Crystal  Space group  System  Functional  Remark  Result
CuAl (10-1) on a ZnSe (111)A substrate, lattice match 2  -  -  ML-r2SCAN+rVV10  this method failed a lab check  separation work 1.2 J/m2
GaLiMgPd  F-43m  palladium vacancy diffusion, path: the easiest  ML-r2SCAN on a learned potential's paths  -  barrier height for migration 1.6 eV
Br4Re  P212121  -  ML-GW (G₀W₀@r2SCAN)  -  estimated energy gap 2.4 eV
Li4P2Zn  Cc  interstitial hydrogen, in the growth that favours it most  ML-r2SCAN with HSE06 band edges  further charges may be stable  ΔHf (EF = E_VBM + Eg/2) 1.6 eV
InLaPt2Si  P4/nmm  -  ML-DFT-r2SCAN  -  ρ(300 K) 36 μΩ·cm
MgTi2O5 (001) on a SnSe2 (0001) substrate  -  -  ML-r2SCAN+rVV10 with HSE06 band edges  -  valence band lineup (film measured from the substrate) -0.3 eV
amorphous S16Ga14Te49Se21  -  -  ML-r2SCAN+D3  a learned potential made the glass  energy of formation (E_form) -0.1 eV atom⁻¹
LaS (100) on a SrGd2O4 (101) substrate  -  -  ML-r2SCAN+rVV10  this method failed a lab check  separation work 1.0 J/m2
HgMgTe2  Pmc21  tellurium-on-mercury antisite, in the growth that favours it most  ML-r2SCAN+rVV10 with HSE06 band edges  further charges may be stable  ΔHf (EF = E_VBM + Eg/2) 1.4 eV
Cr7O12Zr(1-10)  P1  -  ML-RPBE  -  energy of hydrogen adsorption with the revised Perdew–Burke–Ernzerhof (RPBE) functional -0.3 eV
Hf6N6S6W(31-42)  R-3  -  ML-DFT-r2SCAN  -  ionization energy 5.8 eV
SbAu on amorphous ZrO2  -  -  ML-DFT-r2SCAN  a learned potential made the glass  unrelaxed interfacial separation energy per unit area 0.3 J/m2
AlAs2Y  I-42d  neutral yttrium vacancy defect, Y-rich  ML-r2SCAN+rVV10  -  energy of formation 4.6 eV
FeB-type TiSi (110)–Ta (110) interface  -  -  ML-r2SCAN+rVV10  this method failed a lab check  ideal work of separation (W_sep) 3.8 J/m2
InCoSi  P-62m  (10-10) surface  ML-DFT-r2SCAN  -  work function 4.3 eV
BFe2Ti(001)  Pmmn  -  ML-RPBE  -  energy of hydrogen adsorption with the revised Perdew–Burke–Ernzerhof (RPBE) functional -0.7 eV
Ge2LiP3  Cmc21  lithium-on-germanium antisite  ML-DD-RSH-CAM  further charges may be stable  acceptor level (0/−) above Ev 0.7 eV
AlP/Al0.25Ga0.75P on AlP(001)  -  -  ML-HSE06 + spin-orbit coupling  this method failed a lab check  valence band lineup (first layer measured from the second layer) -0.5 eV
AlCuGaZn  F-43m  -  ML-DFT-r2SCAN  -  E_f 0.0 eV atom⁻¹
CuGa3Hf2(31-2)  Cm  -  ML-DFT-r2SCAN  -  specific surface energy 1.6 J/m2
amorphous Ti31Ni26Ta22Hf21 oxide  -  -  ML-DFT-r2SCAN  a learned potential made the glass  dielectric constant κ (static) 20
Cs2Ge3MgSe5Te4  C2/c  -  ML-r2SCAN+rVV10  -  effective mass of electrons 0.9 m_0
a-As3Sb20Te5S72 (at.%)  -  -  ML-r2SCAN+D3  a learned potential made the glass  estimated gap without tail states 1.4 eV
amorphous Hf42La33Ti25 oxide  -  -  ML-DFT-r2SCAN  a learned potential made the glass  dielectric constant κ (static) 23